Ho2GeCl2 (0001) surface (R-3m, #166) by ML-r²SCAN+rVV10 => surface energy γ 0.12 J/m2
Sr2Bi2O5 (P2_1/m, #11) by ML-r²SCANh => formation energy -2.12 eV/atom
a-As45S55 by ML-HSE06 hybrid DFT (remark: a learned potential made the glass) => predicted electronic band gap ignoring tail states 2.58 eV
amorphous Sb88W12 oxide by ML-r2SCAN meta-GGA (remark: a learned potential made the glass) => total dielectric constant (electronic + ionic) 16.4